Values estimated by a neural network for real and hypothetical materials.

We ran ML-r2SCAN on a learned potential's paths on migration of the Zn interstitial in orthorhombic BiZn2O2(PO4) (Pnma) (ion charge: 2, path: the easiest) and found that its activation energy for migration is 0.5 eV.